Machine-learning estimates, not calculations

Te on O's site next to W on Hf's site in HfO2 [Pca21] was studied in ML-predicted HSE06 (remark: shallow levels aren't counted), where its ε(2−/3−) − Ev equals 5.07 eV.